Th2C2Se (C2/c), neutral Th vacancy, Th-rich by ML-DFT (r2SCAN) -> defect formation energy 3.80 eV